Within ML-DFT (r2SCAN), orthorhombic BiF6OTa (Aem2, #39) (for T = 300 K) is found to have a lattice component of thermal diffusivity of 0.50 mm²/s.
triclinic CdCuO6Pr2 (P1, #1) (for T = 300 K) was studied in ML-DFT (r2SCAN), where its lattice component of thermal diffusivity equals 1.31 mm²/s.